# Estimates from a network trained on simulations (not calculations)

an ML model of the study of adsorption in HSE06+D4 (starting from r²SCAN's structures) run on NiOsBi4 (P2/m), (110) surface finished: adsorption energy of H by HSE06+D4 = -0.53 eV
ML-DD-r²SCANH with spin-orbit coupling run on CaCd2Se2S (Cmc21) finished: estimated band gap = 3.17 eV
ML-r2SCAN run on Y3AlS2 (Immm) finished: bulk modulus = 77 GPa
ML-r²SCAN+rVV10 run on Cs2KUTe4(001) surface (P2/m) finished: ionization potential = 2.60 eV
ML-r²SCAN+rVV10 with HSE06 band edges run on Pd(111) on MgF2(101) (rutile structure) finished: electron barrier = 3.94 eV
ML-r²SCAN+rVV10 run on AgHfF7 (P2_1/c), neutral F vacancy, F-rich finished: defect formation energy = 1.87 eV
ML-r2SCAN run on Y2RuO6(20-1) surface (C2/m), from the bulk band edges finished: ionization potential = 6.37 eV
ML-r2SCAN run on amorphous La52Sc27Ta21 oxide (remark: a learned potential made the glass) finished: estimated gap with tail states = 4.01 eV
ML-r²SCAN+U and HSE06 run on Al2VO4 (Pma2) finished: static permittivity = 8.7
ML-r²SCAN+rVV10 run on C12H11NO4 (P4_2/m) (remark: without LO-TO splitting) finished: top optical phonon = 3281 cm⁻¹
ML-r²SCAN+rVV10 run on CuSe2(101) [Pnnm]/LaNi2(111) [Fd-3m] (remark: this method failed a lab check) finished: work of separation = 3.30 J/m²
ML-r2SCAN run on a-Sr0.45Si0.34Mg0.21OxNy (N/(N+O) = 0.23) (remark: a learned potential made the glass) finished: formation energy = -2.60 eV/atom